## rhombohedral Ag1 Bi2 O6 Ru1 (R3), 300 K
ML-r²SCAN results
phonon thermal conductivity: 1.04 W/mK

## rhombohedral Ca1 Fe1 O2 (R-3m), 300 K
ML-r²SCAN+U results
phonon thermal conductivity: 10.1 W/mK

## RbIn(SeO4)2 (R-3), at 300 K
ML-r²SCAN results
phonon thermal conductivity: 1.10 W/mK

## rhombohedral Ca8 Mn3 O11 (R-3m), 300 K
ML-r²SCAN+U results
phonon thermal conductivity: 3.9 W/mK

## RbGdMnSe3 (Cmcm), at 300 K
ML-r²SCAN+rVV10 results
phonon thermal conductivity: 1.48 W/mK

## trigonal Ba1 O6 Te1 Zr1 (P-31c), 300 K
ML-r²SCAN results
phonon thermal conductivity: 4.0 W/mK

## orthorhombic Ba2 Mn1 N3 (Cmce), 300 K
ML-r²SCAN results
phonon thermal conductivity: 2.50 W/mK

## orthorhombic Ge1 K2 O2 (Cmmm), 300 K
ML-r²SCAN results
phonon thermal conductivity: 1.66 W/mK